Calculated results with some random noise added

[approximate HSE06] zinc-blende GaAs, arsenic-on-gallium antisite defect neighboring sulfur incorporated on the arsenic sublattice: binding energy (positive if they attract) (As_Ga(0) + S_As(+1) → As_Ga–S_As(+1)) = 0.74 eV
[approximate HSE06] α-quartz SiO2 in P3221, Al on Si's site next to Mg on Si's site: binding energy (positive if they attract) (Fermi level at mid-gap) = -1.45 eV
[approximate HSE06] wurtzite ZnO in P6₃mc, aluminum incorporated on the zinc sublattice neighboring tin incorporated on the zinc sublattice: binding energy (positive if they attract) (Fermi level at the conduction band's bottom) = 0.06 eV
[approximate HSE06] wurtzite GaN in P6₃mc, phosphorus incorporated on the nitrogen sublattice neighboring a gallium monovacancy (remark: P_N–v_Ga(0) can rearrange into a lower defect; P_N–v_Ga can rearrange into a lower defect): binding energy (positive if they attract) (Fermi level at the valence band's top) = 1.58 eV
[approximate HSE06] InGaZnO₄ in P2/m, tungsten incorporated on the indium sublattice neighboring an indium monovacancy, alloy with ordered site occupancy (remark: the host may rearrange around v_In(0)): binding energy (positive if they attract) (between neutral defects) = 6.75 eV
[approximate HSE06] zircon-type HfSiO₄, boron incorporated on the silicon sublattice neighboring an oxygen monovacancy: binding energy (positive if they attract) (B_Si(0) + v_O(+2) → B_Si–v_O(+2)) = 2.08 eV
[approximate HSE06] zinc-blende InP in F-43m, carbon incorporated on the phosphorus sublattice neighboring carbon incorporated on the phosphorus sublattice: binding energy (positive if they attract) (C_P(-1) + C_P(-1) → C_P–C_P(-2)) = 0.03 eV
[approximate HSE06] bixbyite In2O3 in Ia-3, Al on In's site next to Ga on In's site: binding energy (positive if they attract) (Al_In(0) + Ga_In(0) → Al_In–Ga_In(0)) = -0.48 eV
[approximate HSE06] tetragonal GeO₂, nitrogen incorporated on the oxygen sublattice neighboring an oxygen monovacancy: binding energy (positive if they attract) (N_O(-1) + v_O(+2) → N_O–v_O(+1)) = 1.54 eV
[approximate HSE06] HfZrO₄ in Pc, lanthanum incorporated on the zirconium sublattice neighboring tantalum incorporated on the hafnium sublattice, alloy with ordered site occupancy: binding energy (positive if they attract) (La_Zr(-1) + Ta_Hf(0) → La_Zr–Ta_Hf(-1)) = 0.2 eV
[approximate HSE06] m-ZrO₂, calcium incorporated on the zirconium sublattice neighboring chlorine incorporated on the oxygen sublattice (remark: the host may rearrange around Ca_Zr–Cl_O(+3); Ca_Zr–Cl_O(+3) may not be converged; the host may rearrange around Ca_Zr(0); the host may rearrange around Cl_O(+3)): binding energy (positive if they attract) (Ca_Zr(0) + Cl_O(+3) → Ca_Zr–Cl_O(+3)) = 0.91 eV
[approximate HSE06] Si-I, hydrogen interstitial neighboring the nitrogen interstitial: binding energy (positive if they attract) (Fermi level at the conduction band's bottom) = 2.21 eV
[approximate HSE06] o-HfO₂ in Pca2₁, magnesium incorporated on the hafnium sublattice neighboring silicon incorporated on the hafnium sublattice: binding energy (positive if they attract) (Mg_Hf(-2) + Si_Hf(-1) → Mg_Hf–Si_Hf(-3)) = -0.15 eV
[approximate HSE06] β-Ga2O3 in C2/m, In on Ga's site next to Zn on Ga's site: binding energy (positive if they attract) (between neutral defects) = -0.14 eV
[approximate HSE06] cubic GaP, magnesium incorporated on the gallium sublattice neighboring a gallium monovacancy (remark: Mg_Ga–v_Ga(-1) can rearrange into a lower defect; Mg_Ga–v_Ga can rearrange into a lower defect; v_Ga can rearrange into a lower defect): binding energy (positive if they attract) (Mg_Ga(-1) + v_Ga(0) → Mg_Ga–v_Ga(-1)) = 0.41 eV
[approximate HSE06] 3C-SiC, nitrogen incorporated on the carbon sublattice neighboring a carbon monovacancy: binding energy (positive if they attract) (N_C(+1) + v_C(0) → N_C–v_C(+1)) = -0.19 eV
[approximate HSE06] cubic BAs in F-43m, carbon incorporated on the arsenic sublattice neighboring an arsenic monovacancy (remark: C_As–v_As(0) can rearrange into a lower defect; v_As(0) can rearrange into a lower defect): binding energy (positive if they attract) (between neutral defects) = 1.74 eV
[approximate HSE06] rhombohedral LaAlO3 in R-3c, N on O's site next to Si on Al's site: binding energy (positive if they attract) (between neutral defects) = 4.21 eV
[approximate HSE06] tetragonal SrTiO₃ in I4/mcm, aluminum incorporated on the titanium sublattice neighboring scandium incorporated on the titanium sublattice (remark: sensitive to the host's soft mode; the perfect host can distort, which the reference lacks; the host may rearrange around Al_Ti–Sc_Ti(0)): binding energy (positive if they attract) (between neutral defects) = 0.48 eV
[approximate HSE06] β-Si₃N₄, hafnium incorporated on the silicon sublattice neighboring a silicon monovacancy (remark: Hf_Si–v_Si(-4) may not be converged; Hf_Si–v_Si can rearrange into a lower defect; v_Si(-4) may not be converged; v_Si can rearrange into a lower defect): binding energy (positive if they attract) (Hf_Si(0) + v_Si(-4) → Hf_Si–v_Si(-4)) = 2.51 eV
[approximate HSE06] theta-Al₂O₃, aluminum–oxygen divacancy (remark: v_Al(-3) may not be converged): binding energy (positive if they attract) (v_Al(-3) + v_O(0) → v_Al–v_O(-3)) = 0.31 eV
[approximate HSE06] wurtzite AlN in P6₃mc, gallium incorporated on the aluminum sublattice neighboring a nitrogen monovacancy: binding energy (positive if they attract) (Fermi level at the conduction band's bottom) = 1 eV
[approximate HSE06] zinc-blende SiGe, boron incorporated on the germanium sublattice neighboring phosphorus incorporated on the germanium sublattice, alloy with ordered site occupancy: binding energy (positive if they attract) (B_Ge(-1) + P_Ge(+1) → B_Ge–P_Ge(0)) = 0.24 eV
[approximate HSE06] CuAu-type InGaAs₂, silicon incorporated on the gallium sublattice neighboring zinc incorporated on the gallium sublattice, alloy with ordered site occupancy: binding energy (positive if they attract) (between neutral defects) = 0.78 eV